Estimates for ideal, clean interfaces

| Compound | Theory | Remark | Result |
|---|---|---|---|
| fluorite-type nickel disilicide (111)/hexagonal silicon nitride (0001) interface | ML-r2SCAN+rVV10 | this method failed a lab check: work of separation | work per unit area to separate the interface into two free surfaces 2.39 J/m² |
| orthorhombic ruthenium diantimonide (010)/tetragonal thorium oxytelluride (001) interface | ML-r2SCAN+rVV10 | - | work per unit area to separate the interface into two free surfaces 0.35 J/m² |
| orthorhombic SrNbO3(010)/antifluorite diiridium phosphide (110) interface | ML-r2SCAN+rVV10 | - | work per unit area to separate the interface into two free surfaces 2.45 J/m² |
| monoclinic Co2Al9(001)/pyrite-type platinum diarsenide (100) interface | ML-r2SCAN+rVV10 | this method failed a lab check: work of separation | work per unit area to separate the interface into two free surfaces 2.33 J/m² |
| I4/mmm TiAl3(101) on Ibam V6Si5(010) | ML-r2SCAN+rVV10 | - | work per unit area to separate the interface into two free surfaces 3.56 J/m² |
| fcc cobalt(110)/NaCl-type holmium monosulfide (100) interface | ML-r2SCAN+rVV10 | - | work per unit area to separate the interface into two free surfaces 2.15 J/m² |
| orthorhombic Pt3Ge2(100)/face-centered cubic silver(100) interface | ML-r2SCAN+rVV10 | - | work per unit area to separate the interface into two free surfaces 2.41 J/m² |
| nickel monoaluminide (110)/disilicon dinitride oxide (110) interface | ML-r2SCAN+rVV10 | this method failed its lab check | reversible work per unit area to separate the interface into two free surfaces 1.65 J/m² |